Calculated results with some random noise added

According to approximate HSE06, interstitial C next to interstitial C in diamond cubic Si (Fd-3m) has a complex binding energy (positive means attraction) for p-type limit, EF = Ev of 2.26 eV.
At the approximate HSE06 level, the (Si_Hf–Cu_i) defect complex in monoclinic hafnium(IV) oxide (P2_1/c) shows a complex binding energy (positive means attraction) for Si_Hf[−] + Cu_i[+] → (Si_Hf–Cu_i)[0] of 1.88 eV.